the 1L-MoSi₂N₄/tantalum nitride (100) interface was studied in ML-r2SCAN+rVV10 with HSE06 band edges (remark: this method failed a lab check), where its electron injection barrier equals -0.15 eV.
Within ML-r²SCAN, the (131) Ac₁₀Bi₁₂N₄Nd₅O₈ surface in No. 12 is found to have a surface energy σ of 0.63 J/m².
Within ML-r2SCAN+rVV10, P₂Sc₈Se₄TaTe₄ in No. 119 is found to have a bulk modulus of 80 GPa.
a film of copper(111) on yttrium tantalate (010) was studied in ML-r2SCAN+rVV10 with HSE06 band edges, where its electron injection barrier equals 1.19 eV.
the (010) Al₃Ca₂In₃Y₄ surface in No. 38 was studied in ML-r²SCAN, where its work function equals 3.18 eV.
Within an ML model of a dielectric-dependent hybrid+SOC, the β-Al₁.₅In₀.₂₅Ga₀.₂₅O₃–β-(Al₀.₆₂₅Ga₀.₃₇₅)₂O₃ heterointerface (substrate: β-Ga₂O₃(2̄01)) (remark: this method failed a lab check) is found to have a barrier height for electrons going from β-Al₁.₅In₀.₂₅Ga₀.₂₅O₃ to β-Al₁.₂₅Ga₀.₇₅O₃ of 0.00 eV.
a-ZnO–ZrO₂–In₂O₃ (74.9 mol% ZnO, 22.6 mol% ZrO₂, 2.6 mol% In₂O₃) was studied in ML-r²SCAN (remark: a learned potential made the glass), where its dielectric constant κ (static) equals 16.1.
Within ML-r2SCAN+rVV10, CuH₂O₆Se₂ in No. 14 (at 300 K) is found to have a monoisotopic lattice thermal conductivity of 2.15 W/mK.
NbO₅Sb in No. 62 was studied in ML-DD-r2SCANH with spin-orbit coupling, where its estimated band-gap energy equals 5.23 eV.
Within an ML model of a dielectric-dependent hybrid+SOC, the Ba₀.₅Pb₀.₅Hf₀.₅Sn₀.₅O₃–Ba₀.₅Pb₀.₅Hf₀.₇₅Ti₀.₂₅O₃ heterointerface (substrate: LaInO₃(001)) (remark: this method failed a lab check) is found to have a barrier height for electrons going from Ba₀.₅Pb₀.₅Hf₀.₅Sn₀.₅O₃ to Ba₀.₅Pb₀.₅Hf₀.₇₅Ti₀.₂₅O₃ of -0.56 eV.
Within ML-r²SCAN, Ba₂O₉Sc₂TiZr in No. 11 is found to have an E_f of -3.57 eV/atom.
Within ML-r²SCAN, amorphous SiO₂/HfO₂ with a mixed-oxide dipole layer (75% Lu, 25% Y) (remark: a learned potential made the glass; this method failed a lab check; the HfO2 is largely crystalline) is found to have a ΔV_th of -0.270 V.
ErGa2 on GaP(001) was studied in ML-r2SCAN with HSE06 band edges (remark: this method failed a lab check; 4f levels left out), where its electron injection barrier equals 0.93 eV.
Within ML-r²SCAN, the (100) BC₃₂Ge₇Sc₁₆ surface in No. 215 is found to have a surface energy σ of 1.44 J/m².
a-Se₈₂In₁₀Sb₈ was studied in ML-r2SCAN+rVV10 (remark: a learned potential made the glass), where its mass density (ρ) equals 4.78 g cm⁻³.
Within ML-r²SCAN, a neutral Ag vacancy in Ag2SiSeS2 in Imm2 (Ag-rich) is found to have a formation energy of 0.38 eV.
Zn0.625Mg0.375S0.9375Te0.0625/Al0.4375Ga0.5625As on In0.1875Ga0.8125As(110) was studied in ML-HSE06+SOC (remark: this method failed a lab check), where its barrier height for electrons going from Zn₀.₆₂₅Mg₀.₃₇₅S₀.₉₃₇₅Te₀.₀₆₂₅ to Al₀.₄₃₇₅Ga₀.₅₆₂₅As equals 0.26 eV.
amorphous Sc42Cu29Hf16Y13 oxynitride with 45% N was studied in ML-r2SCAN+rVV10 (remark: a learned potential made the glass), where its mass density (ρ) equals 5.72 g cm⁻³.
the (101̄0) CHfN₄Zr surface in No. 164 (from the bulk band edges) was studied in ML-HSE, where its ionization potential equals 5.72 eV.
Within ML-r²SCAN, a-Ge₄₅Bi₃₅As₂₀ (remark: a learned potential made the glass) is found to have a dielectric constant κ (static) of 30.0.
a-Se₆₉Ge₂₂Si₉ was studied in ML-r2SCAN+rVV10 (remark: a learned potential made the glass), where its mass density (ρ) equals 3.88 g cm⁻³.
a film of strontium(001) on hafnium carbide (001) was studied in ML-r2SCAN+rVV10 (remark: this method failed a lab check), where its interface separation energy equals 1.13 J/m².
Within ML-HSE, O₇Ta₂Ti in No. 8 is found to have an estimated band-gap energy of 3.77 eV.
Within ML-r²SCAN, Y12Mg6Cu2NiIr9 in P-4m2 is found to have a bulk modulus of 102 GPa.
Within ML-r²SCAN, I₄K₂O₂₀W₃ in No. 2 is found to have an E_f of -1.38 eV/atom.
Within ML-HSE, AlFeNb₄O₁₄Sr in No. 2 is found to have a high-frequency dielectric constant of 4.03.
TiAl(101) on SiO2(111) (α-cristobalite structure) was studied in ML-r2SCAN+rVV10 with HSE06 band edges, where its electron injection barrier equals 3.95 eV.
amorphous Ac49Y27Hf14Zr10 oxide was studied in ML-r²SCAN (remark: a learned potential made the glass), where its dielectric constant κ (static) equals 21.0.
Mg2Zr5Fe3Br30 in C2221 was studied in ML-HSE, where its estimated band-gap energy equals 2.96 eV.
Within ML-r²SCAN, a neutral Al vacancy in Al17O21N3 in P1 (Al-rich) is found to have a formation energy of 8.76 eV.
V2Mo2O11 in Cm was studied in ML-r²SCAN, where its effective hole mass equals 3.3 m_0.
the (011̄2) Co₃Mn₂O₁₄Sb₃ surface in No. 166 was studied in ML-r2SCAN+U, where its ionization potential equals 5.76 eV.